These calculated values have been blurred a little, so none is exact.

Property: metastable ε(+4/+3) − E_v; system: a pair made of carbon replacing oxygen and an oxygen vacancy defect in ordered Hf0.5Zr0.5O2 (Pc, No. 7, ordered mixed crystal); approximate DFT-r2SCAN value: 1.4 eV.
The table lists the approximate r2SCAN+rVV10 with HSE06 band edges hole injection barrier for P63/mmc Lu(0001) on P4/nmm BaHfN2(001) (remark: this method failed a lab check: a barrier's change between two metals on one substrate) as about 2.00 eV.
Density functional theory with approximate DFT-HSE06 puts the metastable E_c − ε(+5/+4) for a pair made of sodium replacing zinc and sulfur replacing oxygen in wurtzite zinc monoxide (remark: Na_Zn–S_O(+5) can rearrange into a lower defect; the host may rearrange around Na_Zn–S_O(+5); Na_Zn–S_O(+5) may not be converged) at about 1.36 eV.
Property: relative energy (Ge site in bulk-like Si0.5Ge0.5 vs. main interface site); system: As in place of Ge or Si at the interface of Si0.5Ge0.5 on Si(111) (1.95×10¹⁴ per cm²) (remark: the alloy is an ordered stand-in); approximate DFT-HSE06 value: about 0.06 eV.
Based on approximate DFT-r2SCAN, the lowest energy found relative to the nearest-neighbour configuration for defects 4.22 Å apart in charge state -3 for a pair made of nitrogen replacing oxygen and strontium replacing hafnium in HfO2 (hafnium dioxide) (Pca2_1, No. 29) is estimated at about -0.4 eV.
With approximate PBE0, the ε(+2/+1) − E_v for a pair made of lanthanum replacing hafnium and niobium replacing hafnium in monoclinic hafnium dioxide is 0.8 eV.
The predicted ΔE_c (AlOCl relative to YOBr) for AlOCl on YOBr, using approximate r2SCAN+rVV10 with HSE06 band edges, is about 0.62 eV.
We report the approximate r2SCAN+rVV10 with HSE06 band edges ΔE_c (Na2S relative to Te4O9) for Fm-3m Na2S(111) on R-3 Te4O9(0001) as about 1.27 eV.
The approximate DFT-r2SCAN ΔE_m ([0 1 0] direction) for Cu migration by the interstitial mechanism in YF3 (Pnma, orthorhombic, charge +2, unpaired electrons: 1) is 1.27 eV.
